Machine-learning estimates for real and hypothetical materials (not calculations)

ML-r²SCAN with HSE06 band edges run on rhombohedral Li2Ta4O11 (space group R-3c, no. 167), Li-on-Ta antisite defect, at the allowed chemical potentials that minimize its formation energy (remark: further charges may be stable) finished: formation energy with Fermi level in mid gap = 3.30 eV
ML-r²SCAN with HSE06 band edges run on monoclinic BaSn(PO4)2 (space group C2/m, no. 12), Al replacing Sn, at the allowed chemical potentials that minimize its formation energy (remark: further charges may be stable) finished: formation energy with Fermi level in mid gap = -0.22 eV
ML-r²SCAN+rVV10 with HSE06 band edges run on tetragonal Ag2BeGeSe4 (space group I-42m, no. 121), Zr replacing Be, at the allowed chemical potentials that minimize its formation energy (remark: further charges may be stable) finished: formation energy with Fermi level in mid gap = 1.91 eV
ML-r²SCAN with HSE06 band edges run on orthorhombic In2SnO5 (space group Cmcm, no. 63), H in an interstitial position, at the allowed chemical potentials that minimize its formation energy (remark: further charges may be stable) finished: formation energy with Fermi level in mid gap = -0.73 eV
ML-r²SCAN with HSE06 band edges run on monoclinic lanthanum calcium oxoborate (Ca4LaO(BO3)3) (space group Cm, no. 8), Pr replacing Ca, at the allowed chemical potentials that minimize its formation energy (remark: further charges may be stable) finished: formation energy with Fermi level in mid gap = -0.67 eV
ML-r²SCAN with HSE06 band edges run on rhombohedral monocalcium silicate (CaSiO3) (space group R-3, no. 148), vacancy on the Ca sublattice, at the allowed chemical potentials that minimize its formation energy (remark: further charges may be stable) finished: formation energy with Fermi level in mid gap = -0.57 eV
ML-r²SCAN with HSE06 band edges run on orthorhombic NaSi2N3 (space group Cmc21, no. 36), Pr replacing Na, at the allowed chemical potentials that minimize its formation energy (remark: further charges may be stable) finished: formation energy with Fermi level in mid gap = 2.38 eV
ML-r²SCAN with HSE06 band edges run on cubic ordered MgTe0.125S0.875 (space group F-43m, no. 216), H in an interstitial position, at the allowed chemical potentials that minimize its formation energy (remark: further charges may be stable) finished: formation energy with Fermi level in mid gap = 1.82 eV
ML-r²SCAN with HSE06 band edges run on orthorhombic NiCd2InTe4 (space group Pmn21, no. 31), In-on-Cd antisite defect, at the allowed chemical potentials that minimize its formation energy (remark: further charges may be stable) finished: formation energy with Fermi level in mid gap = 0.21 eV
an ML model of the study of a defect (r²SCAN+rVV10, against HSE06's band edges) run on orthorhombic silicon(IV) selenide (SiSe2) (space group Ibam, no. 72), In replacing Si (remark: further charges may be stable) finished: defect's formation energy in mid-gap, under the growth that favours it = 0.65 eV
an ML model of the study of a defect (r²SCAN, against HSE06's band edges) run on tetragonal Cu2ZnSiTe4 (space group I-4, no. 82), H in an interstitial position (remark: further charges may be stable) finished: defect's formation energy in mid-gap, under the growth that favours it = 1.55 eV
ML-r²SCAN with HSE06 band edges run on tetragonal yttrium orthoarsenate (YAsO4) (space group I41/a, no. 88), vacancy on the O sublattice, at the allowed chemical potentials that minimize its formation energy (remark: further charges may be stable) finished: formation energy with Fermi level in mid gap = 0.96 eV
ML-r²SCAN with HSE06 band edges run on monoclinic lutetium orthotantalate (LuTaO4) (space group C2/c, no. 15), Pr replacing Lu, at the allowed chemical potentials that minimize its formation energy (remark: further charges may be stable) finished: formation energy with Fermi level in mid gap = 0.41 eV
an ML model of the study of a defect (r²SCAN, against HSE06's band edges) run on Ba2In3GaP4 (space group P3m1), interstitial Al (remark: further charges may be stable) finished: defect's formation energy in mid-gap, under the growth that favours it = 2.73 eV
ML-r²SCAN with HSE06 band edges run on tetragonal cadmium germanium diphosphide (CdGeP2) (space group I-42d, no. 122), As replacing Cd, at the allowed chemical potentials that minimize its formation energy (remark: further charges may be stable) finished: formation energy with Fermi level in mid gap = 1.77 eV
ML-r²SCAN+rVV10 with HSE06 band edges run on tetragonal CuGaHfS4 (space group P4122, no. 91), vacancy on the S sublattice, at the allowed chemical potentials that minimize its formation energy (remark: further charges may be stable) finished: formation energy with Fermi level in mid gap = 0.96 eV